Estimated by a model fitted to DFT

tetragonal magnesium fluoride (101) covered by tetragonal Nb3B2(111) by ML-predicted r2SCAN+rVV10 (remark: this method failed a lab check: work of separation) -> work of separation 1.38 J/m²
I4/mmm TiGa3(001) on Pm-3n Nb3Au(100) by ML-predicted r2SCAN+rVV10 -> work of separation 3.78 J/m²